Estimates from a network trained on simulations for real and hypothetical materials (not first-principles results).

Sr2Mn3 (P-1, no. 2) by ML-DFT-r2SCAN -> ρ × λ (best axis) 34.5 ×10⁻¹⁶ Ω m²